HfIr3(111)/CaGa4O7(100) stack
functional: ML-r²SCAN+rVV10 with HSE06 band edges
remark: this method failed a lab check
Schottky barrier Φn: 1.17 eV

amorphous Sr65Mo35 oxynitride with 38% N
functional: ML-r²SCAN+rVV10
remark: a learned potential made the glass
elastic modulus (E): 52.1 GPa

LaOF(100) with a SrS(100) overlayer
functional: ML-r²SCAN+rVV10
remark: this method failed a lab check
work of separation W_sep: 0.89 J/m^2

K4Mg2OsTaO6F6 (I4/mmm)
functional: ML-r²SCAN+U+rVV10
K0: 123 GPa